Output of a DFT surrogate (not simulated directly).

* β-Al0.25In0.25Ga1.5O3/β-Al0.5Ga1.5O3 interface, strained to β-Al0.25In0.25Ga1.5O3 (−201): an ML model of a dielectric-dependent hybrid + SOC (remark: this method failed a lab check) conduction band lineup (β-Al0.5Ga1.5O3 measured from β-Al0.25In0.25Ga1.5O3) 0.18 eV